Estimates, from a fitted model

DyZr2 has a room-temperature ML-estimated Vickers hardness of 133 HV.